Crystal, Theory, n-type Schottky barrier [eV]
interface between Ni(001) and orthorhombic perovskite-type LaInO₃(001), ML-r2SCAN+rVV10 with HSE06 band edges, 1.45
interface between Ag(111) and fluorite-type CeO₂(111), ML-r2SCAN+rVV10 with HSE06 band edges, 0.84
interface between Tl(0001) and matlockite-type BiOCl(001), ML-r2SCAN+rVV10 with HSE06 band edges, -0.22
interface between Co(0001) and baryte-type BaSO₄(100), ML-r2SCAN+rVV10 with HSE06 band edges, 3.27
interface between Mo(110) and fluorite-type BaF₂(111), ML-r2SCAN+rVV10 with HSE06 band edges, 2.72
interface between Ce(001) and rutile-type MgF₂(100), ML-r2SCAN+rVV10 with HSE06 band edges, 1.78
interface between Cd(0001) and Si₃N₄(0001) (β-silicon nitride type), ML-r2SCAN+rVV10 with HSE06 band edges, 3.62
interface between W(110) and thortveitite-type Sc₂Si₂O₇(111), ML-r2SCAN+rVV10 with HSE06 band edges, 2.01
interface between CuAu(101) and Zr-ended orthorhombic perovskite-type CaZrO₃(010), ML-r2SCAN+rVV10 with HSE06 band edges, 2.53
Na(110) on Ca-ended CaSnO3(010) (orthorhombic perovskite structure), ML-r2SCAN+rVV10 with HSE06 band edges, 0.20
interface between Rh(001) and fluorite-type PbF₂(111), ML-r2SCAN+rVV10 with HSE06 band edges, 2.75
interface between CuAu(101) and wurtzite-type AlN(10−10), ML-r2SCAN+rVV10 with HSE06 band edges, 3.32
interface between Pb(111) and rock salt-type KBr(110), ML-r2SCAN+rVV10 with HSE06 band edges, 2.38
Cu(111) on CeO2(110) (fluorite structure), ML-r2SCAN+rVV10 with HSE06 band edges, 0.94
interface between CuPd(110) and scheelite-type CaWO₄(112), ML-r2SCAN+rVV10 with HSE06 band edges, 1.68
interface between Ni(001) and rhombohedral trifluoride-type AlF₃(10−10), ML-r2SCAN+rVV10 with HSE06 band edges, 2.70